Machine-learning estimates, not calculations

- V2AlC (0001) (P63/mmc)/BeTe (111)B (F-43m) stack: ML-estimated r2SCAN+rVV10 (remark: this method failed a lab check: work of separation) work of separation per unit area 2.07 J/m^2
- LaMg3 (100) (Fm-3m)/Ti2GaC (0001) (P63/mmc) stack: ML-estimated r2SCAN+rVV10 work of separation per unit area 2.43 J/m^2